Estimates for ideal, clean interfaces

[ML-predicted r²SCAN+rVV10] YAg(100) (Pm-3m) on a Bi4Se3(0001) (R-3m) substrate: interfacial work of separation = 3.3 J/m2
[ML-predicted r²SCAN+rVV10] RbO(011) (Immm) on a SrAgP(10-10) (P63/mmc) substrate: interfacial work of separation = 0.44 J/m2
[ML-predicted r²SCAN+rVV10] RbIO3(11-20) (R3m) on a RbLaO2(10-14) (R-3m) substrate: interfacial work of separation = 0.61 J/m2
[ML-predicted r²SCAN+rVV10] HoNiSb(110) (F-43m) on a GeS(100) (Pnma) substrate: interfacial work of separation = 1.03 J/m2
[ML-predicted r²SCAN+rVV10] Co2Si(100) (Pnma) on a Gd3GaO6(110) (Cmc21) substrate (remark: this method failed a lab check: work of separation): interfacial work of separation = 1.68 J/m2
[ML-predicted r²SCAN+rVV10] Pm-3m Ti3AlC(111) on Pm-3m LiTl(111): interfacial work of separation = 2.2 J/m2
[ML-predicted r²SCAN+rVV10] Im-3m V(110) on Pn-3m Cu2O(110) (remark: this method failed a lab check: work of separation): interfacial work of separation = 3.98 J/m2
[ML-predicted r²SCAN+rVV10] Fd-3m Si(111) on P42/mnm FeF2(001): interfacial work of separation = 1.71 J/m2
[ML-predicted r²SCAN+rVV10] MnAs(10-10) (P63/mmc) on an Ag2F(10-10) (P-3m1) substrate: interfacial work of separation = 1.35 J/m2
[ML-predicted r²SCAN+rVV10] Fd-3m SrPd2(100) on Pm-3m MgAg(111): interfacial work of separation = 2.42 J/m2
[ML-predicted r²SCAN+rVV10] CuZn(110) on Zr-ended SrZrO3(010) (orthorhombic perovskite structure) (remark: this method failed a lab check: a work of adhesion's change between two substrates): interfacial work of separation = 1.04 J/m2
[ML-predicted r²SCAN+rVV10] CaS(100) (Fm-3m) on a NaI(100) (Fm-3m) substrate: interfacial work of separation = 0.25 J/m2
[ML-predicted r²SCAN+rVV10] F-43m BN(110) on P42/mnm MgF2(100): interfacial work of separation = 0.68 J/m2
[ML-predicted r²SCAN+rVV10] Re(0001) (P63/mmc) on a ZnGeO3(0001) (R-3) substrate (remark: this method failed a lab check: work of separation): interfacial work of separation = 2.3 J/m2
[ML-predicted r²SCAN+rVV10] P4/nmm AgLaOS(001) on R-3m RbYS2(0001): interfacial work of separation = 0.87 J/m2
[ML-predicted r²SCAN+rVV10] Pb(111) on Zr-ended CaZrO3(010) (orthorhombic perovskite structure) (remark: this method failed a lab check: a work of adhesion's change between two substrates): interfacial work of separation = 0.58 J/m2